A fitted model's guesses.

Hf(0001) on Si-ended W5Si3(110) (W5Si3 structure) / ML-r2SCAN+rVV10 (remark: this method failed a lab check) / work of separation 4.11 J/m²
Ca(111) bonded to Ta-ended tungsten carbide-structured TaN(10−11) / ML-r2SCAN+rVV10 (remark: this method failed a lab check) / work of separation 2.27 J/m²
Sb(0001) on Sr-ended SrHfO3(010) (orthorhombic perovskite structure) / ML-r2SCAN+rVV10 (remark: this method failed a lab check) / work of separation 0.36 J/m²
Mg(0001) bonded to anatase-structured TiO2(101) / ML-r2SCAN+rVV10 (remark: this method failed a lab check) / work of separation 1.11 J/m²
Ga(010) on SnO(001) (litharge structure) / ML-r2SCAN+rVV10 (remark: this method failed a lab check) / work of separation 0.79 J/m²
Ni(111) bonded to Ta-ended Ta2AlC(0001) / ML-r2SCAN+rVV10 (remark: this method failed a lab check) / work of separation 5.59 J/m²
Pb(111) on SrHfO3(001) (orthorhombic perovskite structure) / ML-r2SCAN+rVV10 (remark: this method failed a lab check) / work of separation 0.59 J/m²
Re(0001) bonded to diamond-structured C(001) / ML-r2SCAN+rVV10 (remark: this method failed a lab check) / work of separation 4.19 J/m²
Pt(111) bonded to Sr-ended SrMoO3(001) / ML-r2SCAN+rVV10 (remark: this method failed a lab check) / work of separation 1.87 J/m²
Ba(110) bonded to ZrSiO4(101) / ML-r2SCAN+rVV10 (remark: this method failed a lab check) / work of separation 1.46 J/m²
Hf(0001) bonded to Li2O(110) / ML-r2SCAN+rVV10 (remark: this method failed a lab check) / work of separation 1.73 J/m²
Nb(110) bonded to RuO2(101) / ML-r2SCAN+rVV10 (remark: this method failed a lab check) / work of separation 5.13 J/m²